Approximate values: calculated results with some random noise added.

The entry for Y on Zr's site next to interstitial H in HfZrO4 (Pc, an ordered alloy) records the approximate HSE transition level below conduction band (0/-2) as about 1.66 eV.
Q: What is the approximate HSE transition level below conduction band (0/-2) for La on Zr's site next to Sc on Hf's site in HfZrO4 (Pc, an ordered alloy)? A: 4.4 eV.
The transition level below conduction band (0/-1) that approximate HSE assigns to Au(Si)–H(i) in Si is 0.29 eV.
Checked the approximate HSE transition level below conduction band (-2/-3) for Mo(W)–Va(W) in tungstenite (WS2) (P63/mmc) (remark: Mo_W–v_W(-3) may not be converged) and got -0.25 eV.
Result for F on O's site next to interstitial O in HfZrO4 (Pc, an ordered alloy) (remark: the host may rearrange around F_O–O_i(+1); F_O–O_i(-1) has rearranged away from the named sites), approximate HSE level, transition level below conduction band (+1/-1): 3.75 eV.
Question: For Zr(Al)–Zr(Al) in AlN, what is the transition level below conduction band (+1/0) in approximate HSE? Answer: about 1.61 eV.
Next is Mg on Ga's site next to a vacancy of As in zinc-blende GaAs (F-43m), where approximate HSE puts the transition level below conduction band (0/-1) at about 0.67 eV.
As for a vacancy of Hf next to interstitial H in HfSiO4 (I41/amd), the transition level below conduction band (-1/-3) with approximate HSE comes out at 5.79 eV.
Going by approximate HSE, the transition level below conduction band (+1/-1) for C(O)–F(O) in o-HfO2 (Pca21) should be about 2.84 eV.
The short answer is that the approximate HSE transition level below conduction band (+1/0) for C(O)–Ca(Ga) in β-Ga2O3 (remark: the host may rearrange around C_O–Ca_Ga(+1)) is about 1.0 eV.
For F(O)–F(i) in monoclinic ZrO2 (P21/c) (remark: F_O–F_i can rearrange into a lower defect), the approximate HSE transition level below conduction band (+1/0) is about 4.25 eV.
For a system consisting of As on B's site next to Si on B's site in cubic BAs (F-43m), the approximate HSE transition level below conduction band (+2/+1) is about 1.15 eV.
